{"compound": "Ba0.79Al0.21O1.105 glass", "method": "ML-r2SCAN+rVV10", "remark": "a learned potential made the glass", "energy of formation from the elements [eV per atom]": -2.99}
{"compound": "Si0.52H0.48 glass (1.769 g/cc)", "method": "ML-r2SCAN+rVV10", "remark": "a learned potential made the glass", "energy of formation from the elements [eV per atom]": 0.16}
{"compound": "amorphous Si79Ca13Y8 oxynitride with 47% N", "method": "ML-r2SCAN+rVV10", "remark": "a learned potential made the glass", "energy of formation from the elements [eV per atom]": -2.15}
{"compound": "amorphous Cu90Si10 oxide", "method": "ML-r2SCAN+rVV10", "remark": "a learned potential made the glass", "energy of formation from the elements [eV per atom]": -1.34}